Estimates for ideal, clean interfaces

Calculations on Ag(111) on Li3PO4(010) (lithiophosphate structure) with ML-r2SCAN+rVV10 (remark: this method failed a lab check: a work of adhesion's change between two substrates) yield a work of separation of 0.53 J m-2.
With ML-r2SCAN+rVV10, we obtain for trigonal Co2AlSi2(0001)/cubic AlAs(111)A (remark: this method failed a lab check: work of separation) a work of separation of 1.69 J m-2.
Calculations on Pm-3m TiRu(100) on Fddd Sc2Se3(001) with ML-r2SCAN+rVV10 (remark: this method failed a lab check: work of separation) yield a work of separation of 1.83 J m-2.
Calculations on hexagonal NbAu2(11-20)/fcc Au(110) with ML-r2SCAN+rVV10 yield a work of separation of 2.85 J m-2.
With ML-r2SCAN+rVV10, we obtain for defect chalcopyrite ZnAl2Se4(001)/cubic GaP(100) a work of separation of 1.26 J m-2.
With ML-r2SCAN+rVV10, we obtain for tetragonal XeIF7(001)/rhombohedral ZnSnF6(01-12) a work of separation of 0.22 J m-2.
Calculations on hexagonal Tm(10-10)/rhombohedral KNdS2(0001) with ML-r2SCAN+rVV10 (remark: this method failed a lab check: work of separation) yield a work of separation of 0.38 J m-2.
With ML-r2SCAN+rVV10, we obtain for hexagonal Ti(10-10)/cubic V3Si(100) a work of separation of 4.89 J m-2.
With ML-r2SCAN+rVV10, we obtain for the CuPd(110)/Al2O3(100) (β-gallia type) interface (remark: this method failed a lab check: a work of adhesion's change between two substrates) a work of separation of 0.78 J m-2.
Calculations on orthorhombic BaCl2(001)/cubic CdTe(111)A with ML-r2SCAN+rVV10 yield a work of separation of 0.5 J m-2.
Calculations on Fm-3m LuS(100) on F-43m BN(100) with ML-r2SCAN+rVV10 (remark: this method failed a lab check: work of separation) yield a work of separation of 3.38 J m-2.
With ML-r2SCAN+rVV10, we obtain for tetragonal CuGaS2(110)/tetragonal InGaSb2(112) [zincblende (110)] a work of separation of 0.4 J m-2.
With ML-r2SCAN+rVV10, we obtain for tetragonal ZrS(001)/L21 Co2MnSn(111) a work of separation of 2.19 J m-2.
Calculations on C15 YRh2(110)/TaN(11-20) (P-62m) with ML-r2SCAN+rVV10 yield a work of separation of 2.97 J m-2.
Calculations on cubic HfC(100)/cubic SrHg(111) with ML-r2SCAN+rVV10 yield a work of separation of 1.39 J m-2.
With ML-r2SCAN+rVV10, we obtain for tetragonal BaTiO3(100)/SiO2(100) (P41212) a work of separation of 2.79 J m-2.
Calculations on rhombohedral MgPdF6(0001)/rhombohedral CaCO3(0001) with ML-r2SCAN+rVV10 yield a work of separation of 1.08 J m-2.
With ML-r2SCAN+rVV10, we obtain for the Re(0001)/olivine-type BeAl2O4(101) interface (remark: this method failed a lab check: a work of adhesion's change between two substrates) a work of separation of 1.68 J m-2.
Calculations on orthorhombic Rb2Se3(110)/rhombohedral InSe(0001) with ML-r2SCAN+rVV10 yield a work of separation of 0.22 J m-2.
Calculations on hexagonal Be(0001)/cubic ZrN(100) with ML-r2SCAN+rVV10 yield a work of separation of 2.19 J m-2.
With ML-r2SCAN+rVV10, we obtain for L12 CuAu3(111)/trigonal SiO2(10-10) (remark: this method failed a lab check: work of separation) a work of separation of 1.65 J m-2.
With ML-r2SCAN+rVV10, we obtain for cubic TiN(100)/MAX-phase Zr2InN(0001) a work of separation of 2.96 J m-2.
With ML-r2SCAN+rVV10, we obtain for fcc Rh(100)/orthorhombic Ru4Si3(001) a work of separation of 4.98 J m-2.
Calculations on face-centered cubic Ni(111)/rhombohedral AlF3(10-11) with ML-r2SCAN+rVV10 (remark: this method failed a lab check: work of separation) yield a work of separation of 0.69 J m-2.